monoclinic CdCu2GeSe3S in Cm, no. 8, (13-1) surface plane, from the bulk band edges; ML-r²SCAN; ionization potential (IP): 5.29 eV
monoclinic V2YK3O8 in P21/m, no. 11, (100) surface plane, from the bulk band edges; ML-HSE06; ionization potential (IP): 5.99 eV
orthorhombic CuGeN2 in Pna21, no. 33, (110) surface plane, from the bulk band edges; ML-HSE06; ionization potential (IP): 6.26 eV
triclinic Ag2PtS2O8 in P-1, no. 2, (011) surface plane, from the bulk band edges; ML-HSE06; ionization potential (IP): 7.08 eV
Cu6SnWSe8 in F-43m, (110) surface, from the bulk band edges; ML-r²SCAN; ionization potential (IP): 4.92 eV
MnGe3O5 in Cmcm, (132) surface, from the bulk band edges; ML-r2SCAN+U; ionization potential (IP): 5.17 eV
monoclinic gadolinium digermanate in C2/c, no. 15, (001) surface plane, from the bulk band edges; ML-r²SCAN; ionization potential (IP): 6.39 eV
triclinic Re2VSe4 in P1, no. 1, (-111) surface plane, from the bulk band edges; ML-HSE06; ionization potential (IP): 5.39 eV
cubic aluminium bromide in Pm-3m, no. 221, (100) surface plane, from the bulk band edges; ML-HSE06; ionization potential (IP): 7.85 eV
monoclinic CuSiF6·4H2O in P21/c, no. 14, (111) surface plane, from the bulk band edges; ML-r2SCAN+rVV10; ionization potential (IP): 6.86 eV
Na4SeI2 in I4/mmm, (210) surface, from the bulk band edges; ML-HSE06; ionization potential (IP): 5.10 eV
hexagonal NiSr3Sb2O9 in P63/mmc, no. 194, (0001) surface plane, from the bulk band edges; ML-r2SCAN+U; ionization potential (IP): 5.26 eV
tetragonal yttrium orthoarsenate in I41/amd, no. 141, (101) surface plane, from the bulk band edges; ML-HSE06; ionization potential (IP): 6.88 eV
monoclinic BiTe2 in C2/m, no. 12, (201) surface plane, from the bulk band edges; ML-HSE06; ionization potential (IP): 5.15 eV
Mg2CdSeO2 in Cmc21, (310) surface, from the bulk band edges; ML-r2SCAN+rVV10; ionization potential (IP): 6.12 eV
orthorhombic Tl4FrBr5 in Immm, no. 71, (012) surface plane, from the bulk band edges; ML-HSE06; ionization potential (IP): 5.81 eV